| Formula | Theory | Remark | Work of separation [J/m²] |
|---|---|---|---|
| orthorhombic MgSiN₂(010) grown on rhombohedral BaTiF₆(011̄2), fit 2 | ML-r2SCAN+rVV10 | this method failed a lab check | 1.04 |
| cubic LaPt₂(111) grown on cubic SrF₂(110) | ML-r2SCAN+rVV10 | this method failed a lab check | 1.04 |
| B2 HoRh(111) grown on orthorhombic Ru₂Si(100) | ML-r2SCAN+rVV10 | this method failed a lab check | 4.33 |
| orthorhombic GeAsSe(001) grown on tetragonal Ba₃In₂O₆(001) | ML-r2SCAN+rVV10 | this method failed a lab check | 0.33 |
| P63/mmc Mg(0001) on Pm-3m CuAu3(111) | ML-r2SCAN+rVV10 | this method failed a lab check | 2.31 |
| body-centered tetragonal In(101) grown on cubic AlAs(110) | ML-r2SCAN+rVV10 | this method failed a lab check | 0.74 |
| cubic CoGa(110) grown on cubic IrP₃(110) | ML-r2SCAN+rVV10 | this method failed a lab check | 2.51 |
| trigonal Rb₂PtC₂(112̄0) grown on tetragonal SnO₂(100), fit 2 | ML-r2SCAN+rVV10 | this method failed a lab check | 0.92 |
| tetragonal Pb₂ZrTiO₆(110) [perovskite (100)] grown on orthorhombic YF₃(010) | ML-r2SCAN+rVV10 | this method failed a lab check | 1.00 |
| tetragonal LaOCl(001) grown on orthorhombic Gd₃GaO₆(110) | ML-r2SCAN+rVV10 | this method failed a lab check | 0.57 |
| Fm-3m RbF(100) on I4/mmm La2O2Te(101), fit 2 | ML-r2SCAN+rVV10 | this method failed a lab check | 0.65 |
| cubic HfC(100) grown on rhombohedral BaSiF₆(101̄0) | ML-r2SCAN+rVV10 | this method failed a lab check | 0.45 |
| orthorhombic Ru₅Si₃(010) grown on zinc-blende BeTe(100) | ML-r2SCAN+rVV10 | this method failed a lab check | 1.97 |
| P42/mnm MgF2(110) on Im-3m K(100), fit 4 | ML-r2SCAN+rVV10 | this method failed a lab check | 0.52 |
| Fm-3m Al(100) on Fd-3m C(110) | ML-r2SCAN+rVV10 | this method failed a lab check | 4.24 |
| orthorhombic PtO₂(110) grown on cubic CaF₂(110), fit 3 | ML-r2SCAN+rVV10 | this method failed a lab check | 0.96 |
| tetragonal MnF₂(100) grown on monoclinic TaAs₂(201̄) | ML-r2SCAN+rVV10 | this method failed a lab check | 0.79 |
| fcc Au(111) grown on orthorhombic SrBi₂Ta₂O₉(110) | ML-r2SCAN+rVV10 | this method failed a lab check | 0.63 |
| Cmcm TiSi2(021) on P63/mmc AuSn(10-11), fit 3 | ML-r2SCAN+rVV10 | this method failed a lab check | 2.02 |
| tetragonal AgInS₂(110) grown on fcc Cu(100) | ML-r2SCAN+rVV10 | this method failed a lab check | 1.64 |
| cubic KCl(110) grown on cubic LaRh₂(111) | ML-r2SCAN+rVV10 | this method failed a lab check | 0.79 |
| rhombohedral Sb₂Te₃(0001) grown on orthorhombic InSbS₃(001) | ML-r2SCAN+rVV10 | this method failed a lab check | 0.24 |
| hexagonal CuAlO₂(101̄0) grown on hexagonal Si₃N₄(101̄0) | ML-r2SCAN+rVV10 | this method failed a lab check | 1.68 |
| P42/mnm CoF2(100) on I4/mmm Pt2Si(112) | ML-r2SCAN+rVV10 | this method failed a lab check | 0.97 |